Gd2Cu16Si4Ag15 (C2/m) was studied in ML-r2SCAN, where its total solar absorptance of an opaque surface equals 30.1 %.